{"formula": "La₆Ge₅Ga", "sg": "C2/m, No. 12", "xc": "ML-r2SCAN", "plasma energy [eV]": 2.02}
{"formula": "CoGa₃ deposited on Si (100), with segregated S", "xc": "ML-r2SCAN", "interfacial energy [J/m^2]": 0.68}
{"formula": "CsLiSiO₃·2H₂O", "sg": "Cm, No. 8", "xc": "ML-r2SCAN", "electron band mass [m₀]": 0.47}
{"formula": "R-3m PtCoO2(0001) on P4/nmm LaCuOSe(102), fit 3", "xc": "ML-r2SCAN+rVV10 with HSE06 band edges", "remark": "this method failed a lab check", "Schottky barrier height for electrons [eV]": 1.63}
{"formula": "amorphous Ge52Se24In24", "xc": "ML-r2SCAN with HSE06's shift", "remark": "a learned potential made the glass; this method failed a lab check", "predicted optical band gap (Tauc) [eV]": 0.34}
{"formula": "Cs₉La₄Ce₃Eu₂Te₁₈", "sg": "C2/m, No. 12", "xc": "ML-r2SCAN", "average lattice thermal conductivity κ_L at 300 K without isotope scattering (Boltzmann transport equation, r2SCAN) [W/m·K]": 1.00}
{"formula": "C₁₀H₁₇N₃O₅", "sg": "P-1, No. 2", "xc": "ML-r2SCAN", "remark": "without LO-TO splitting", "highest Γ-point phonon frequency [cm^-1]": 3363}
{"formula": "Hf₀.₇Dy₀.₃O₁.₅₉N₀.₁₈ in contact with GaN", "xc": "ML-r2SCAN with hybrid band edges", "remark": "a learned potential made the glass; this method failed a lab check; 4f levels left out", "conduction-edge offset (insulator relative to the semiconductor) [eV]": 1.57}